Estimates for ideal, clean interfaces

1. Pnma Ni2Ge(001) on Fm-3m Co2MnSi(211): ML-r2SCAN+rVV10 interfacial work of separation 4.48 J/m^2